{"formula": "melt-quenched amorphous B24Co48W28", "xc": "ML-r²SCAN", "remark": "a learned potential made the glass", "formation energy [eV/atom]": 0.09}
{"formula": "glassy Sb28Se62Si10", "xc": "ML-r2SCAN+rVV10", "remark": "a learned potential made the glass", "formation energy [eV/atom]": -0.25}
{"formula": "amorphous Hf63Cu37 oxide", "xc": "ML-r2SCAN+rVV10", "remark": "a learned potential made the glass", "formation energy [eV/atom]": -3.05}
{"formula": "glassy Nb0.41Sn0.23Si0.21La0.15O2.13", "xc": "ML-r2SCAN+rVV10", "remark": "a learned potential made the glass", "formation energy [eV/atom]": -2.78}
{"formula": "amorphous Sn34Ge8Se58", "xc": "ML-r2SCAN+rVV10", "remark": "a learned potential made the glass", "formation energy [eV/atom]": -0.28}
{"formula": "glassy Si0.68B0.23K0.09O1.75", "xc": "ML-r2SCAN+rVV10", "remark": "a learned potential made the glass", "formation energy [eV/atom]": -2.85}
{"formula": "glassy As3Se88Ta9", "xc": "ML-r2SCAN+rVV10", "remark": "a learned potential made the glass", "formation energy [eV/atom]": -0.10}
{"formula": "glassy In21Se46Te33", "xc": "ML-r2SCAN+rVV10", "remark": "a learned potential made the glass", "formation energy [eV/atom]": -0.24}